These calculated values have been blurred a little, so none is exact.

Q: What is the approximate HSE06 ΔE_seg (GaN bulk → interface) for In₀.₂₅Ga₀.₇₅N on GaN(0001) with Cu incorporated interstitially at the interface (2.85 x 10^14 cm^-2)? A: about -0.4 eV.
[approximate r²SCAN] The segregation energy relative to bulk silicon for an interstitial Li atom at the Si₀.₇₅Ge₀.₂₅-on-Si(001) interface (1.69 x 10^14 cm^-2) (remark: the alloy is an ordered stand-in) is about -0.1 eV.
Estimated ΔE_seg (In₀.₅Al₀.₅P bulk → interface) for Mn substituting for Al, Ga or In at the In₀.₅Al₀.₅P/In₀.₅Ga₀.₅P(001) interface (1.55 x 10^14 cm^-2) (approximate HSE06): -0.09 eV.
The approximate r²SCAN data give the segregation energy relative to bulk germanium for O as an interstitial at the interface of Ge on Si(110) (0.8×10¹⁴ per cm²) as -1.63 eV.
Within the approximate HSE06 approximation, the ΔE_seg (Si₀.₅Ge₀.₅ bulk → interface) for the Si₀.₅Ge₀.₅/Si(110) heterojunction with S on an interfacial Ge or Si site (1.19 x 10^14 cm^-2) (remark: the alloy is an ordered stand-in) takes the value about 0.01 eV.
